A fitted model's guesses for possibly hypothetical materials:

Calculations on a neutral Nb vacancy in ZrNb2 (P-3m1) (Nb-rich) with ML-r²SCAN yield a formation enthalpy of 2.22 eV.
With ML-r²SCAN+rVV10, we obtain for neutral V_S in germanium monosulfide (GeS) (Pnma, orthorhombic) (S-rich growth conditions) a formation enthalpy of 2.50 eV.
Calculations on neutral V_O in silver tantalum niobium oxide Ag2TaNbO6 (P4/mmm, tetragonal) (O-rich growth conditions) with ML-r²SCAN yield a formation enthalpy of 3.63 eV.
Calculations on neutral V_Al in CsKRb2Al2Tl2O8 (P1, triclinic) (Al-rich growth conditions) with ML-r²SCAN yield a formation enthalpy of 11.01 eV.
Calculations on neutral V_Sr in NaSr4SiS4 (Ccce, orthorhombic) (Sr-rich growth conditions) with ML-r²SCAN+rVV10 yield a formation enthalpy of 3.45 eV.
Calculations on neutral V_C in gadolinium zirconium carbide GdZr2C2 (Immm, orthorhombic) (C-rich growth conditions) with ML-r²SCAN yield a formation enthalpy of 2.23 eV.
With ML-r²SCAN, we obtain for a neutral Cu vacancy in Cu3AsS4 (I-42m) (Cu-rich) a formation enthalpy of 0.53 eV.
Calculations on neutral V_Ag in Cs12Ag5BiCuTa5Te20S4 (F222, orthorhombic) (Ag-rich growth conditions) with ML-r²SCAN+rVV10 yield a formation enthalpy of 1.21 eV.
With ML-r²SCAN, we obtain for neutral V_O in Cs2BO2(OH) (Pnma, orthorhombic) (O-rich growth conditions) a formation enthalpy of 4.91 eV.
With ML-r²SCAN, we obtain for a neutral Ta vacancy in Zr6OTa (R-3) (Ta-rich) a formation enthalpy of 2.20 eV.
With ML-r²SCAN+rVV10, we obtain for neutral V_K in K3AsSe3 (P213, cubic) (K-rich growth conditions) a formation enthalpy of 3.50 eV.
With ML-r²SCAN, we obtain for neutral V_Ni in intermetallic Li2Hf2InNi (P4/mmm, tetragonal) (Ni-rich growth conditions) a formation enthalpy of 1.73 eV.
With ML-r²SCAN, we obtain for neutral Va_Nb in niobium vanadium nitride Nb8V3N12 (R-3m, rhombohedral) (Nb-rich growth conditions) a formation enthalpy of 2.20 eV.
With ML-r²SCAN, we obtain for neutral V_Al in Ti2Fe2Pt2GaAl (P-4m2, tetragonal) (Al-rich growth conditions) a formation enthalpy of 2.50 eV.
Calculations on a neutral Ag vacancy in Ag2ScBS4 (I-4) (Ag-rich) with ML-r²SCAN yield a formation enthalpy of 0.82 eV.
With ML-r²SCAN, we obtain for neutral V_O in strontium cobalt tungstate (Sr2CoWO6) (Fm-3m, cubic) (O-rich growth conditions) a formation enthalpy of 5.47 eV.
With ML-r²SCAN, we obtain for neutral V_Pt in intermetallic ZrPt12 (I4/mmm, tetragonal) (Pt-rich growth conditions) a formation enthalpy of 0.31 eV.
Calculations on a neutral O vacancy in Mn2Sc2O7 (Fd-3m) (O-rich) with ML-r²SCAN+U yield a formation enthalpy of 2.70 eV.
With ML-r²SCAN, we obtain for a neutral N vacancy in Nb3GeN2 (P63/mmc) (N-rich) a formation enthalpy of 1.58 eV.
With ML-r²SCAN+U, we obtain for neutral V_O in FeAl8(PO4)9 (C2, monoclinic) (O-rich growth conditions) a formation enthalpy of 4.35 eV.
With ML-r²SCAN, we obtain for a neutral Sn vacancy in YSn8 (Pnma) (Sn-rich) a formation enthalpy of 0.31 eV.
With ML-r²SCAN+rVV10, we obtain for a neutral Cu vacancy in CuIn3Se5 (Pm) (Cu-rich) a formation enthalpy of 0.35 eV.
With ML-r²SCAN, we obtain for a neutral S vacancy in BaV4S8 (R3m) (S-rich) a formation enthalpy of 1.84 eV.
With ML-r²SCAN+U, we obtain for neutral V_Sr in strontium nickel fluoride SrNiF4 (P21/c, monoclinic) (Sr-rich growth conditions) a formation enthalpy of 12.98 eV.